Predictions of a model fitted to DFT for real and hypothetical materials (not simulated directly):

[ML-r²SCAN and HSE06] tetragonal yttrium niobate in No. 88: reflectance below the gap = 0.118
[ML-HSE06] Sr2AcSbO6 in C2/c: reflectance below the gap = 0.093
[ML-HSE06] triclinic Ca8Cd8HgAs6Se8 in No. 1: reflectance below the gap = 0.218
[ML-HSE06] triclinic C18H10Ca2CuSe14 in No. 2: reflectance below the gap = 0.140
[ML-HSE06] K5Tb4Ge4O16F in I-4: reflectance below the gap = 0.075
[ML-HSE06] triclinic sodium copper hafnium fluoride (NaCuHf2F11) in No. 2: reflectance below the gap = 0.0350
[ML-HSE06] monoclinic calcium manganese fluoride (CaMnF4) in No. 14: reflectance below the gap = 0.0354
[ML-r2SCAN] orthorhombic LaS6N9 in No. 63: reflectance below the gap = 0.110
[ML-PBEsol+U] NaLiAl2S2O2 in Cc: reflectance below the gap = 0.087
[ML-HSE06] Ca3TlS4Cl in I4/mcm: reflectance below the gap = 0.151
[ML-r2SCAN] monoclinic radium aluminum hydride (RaAlH5) in No. 5: reflectance below the gap = 0.115
[ML-r2SCAN] monoclinic LaTbMn2O2Te2 in No. 14: reflectance below the gap = 0.218
[ML-r²SCAN and r²SCAN+rVV10] RbHoZnTe3 in Cmcm: reflectance below the gap = 0.182
[ML-HSE06] tetragonal potassium tungsten nitride (K6WN4) in No. 137: reflectance below the gap = 0.093
[ML-r2SCAN] cubic Ba2Al2ZnH6Ru in No. 225: reflectance below the gap = 0.224
[ML-r2SCAN] Zn4Se3Te in R3m: reflectance below the gap = 0.197